Neural-network predictions for real and hypothetical materials (not first-principles results):

## Mg3TiGa3 [C2/m]
ML-r²SCAN results
absorption of a small sphere in water (400 to 700 nm): 11.5 μm²/μm³

## Bi14VSn [R3m]
ML-r²SCAN results
absorption of a small sphere in water (400 to 700 nm): 8.38 μm²/μm³

## SrHf2Al11Zn2Pd2 [I41/amd]
ML-r²SCAN results
absorption of a small sphere in water (400 to 700 nm): 11.1 μm²/μm³

## Al4Ga2O [P21/m]
ML-r²SCAN results
absorption of a small sphere in water (400 to 700 nm): 8.02 μm²/μm³

## HfSc7Te7 [Fm-3m]
ML-r²SCAN results
absorption of a small sphere in water (400 to 700 nm): 20.4 μm²/μm³

## ScMn3Ir4 [Im-3m]
ML-r²SCAN results
absorption of a small sphere in water (400 to 700 nm): 12.0 μm²/μm³

## LaRuZn [Pnma]
ML-r²SCAN results
absorption of a small sphere in water (400 to 700 nm): 12.3 μm²/μm³

## Ni2Ir2Pt [I4/mmm]
ML-r²SCAN results
absorption of a small sphere in water (400 to 700 nm): 9.1 μm²/μm³

## Rh2AlIn2 [Cmmm]
ML-r²SCAN results
absorption of a small sphere in water (400 to 700 nm): 20.8 μm²/μm³

## HgHf5N5 [C2/m]
ML-r²SCAN results
absorption of a small sphere in water (400 to 700 nm): 24.2 μm²/μm³

## MnAlV7Ir7Rh [F-43m]
ML-r²SCAN results
absorption of a small sphere in water (400 to 700 nm): 7.89 μm²/μm³

## BaVNi10 [Pmmm]
ML-r²SCAN results
absorption of a small sphere in water (400 to 700 nm): 13.9 μm²/μm³

## Zr2Ta2C3 [C2/m]
ML-r²SCAN results
absorption of a small sphere in water (400 to 700 nm): 14.4 μm²/μm³

## ScMgGa3 [Cmcm]
ML-r²SCAN results
absorption of a small sphere in water (400 to 700 nm): 11.3 μm²/μm³

## Zn3In2Fe2Co4 [P4/mmm]
ML-r²SCAN results
absorption of a small sphere in water (400 to 700 nm): 15.3 μm²/μm³

## ScHfCoIr [F-43m]
ML-r²SCAN results
absorption of a small sphere in water (400 to 700 nm): 11.5 μm²/μm³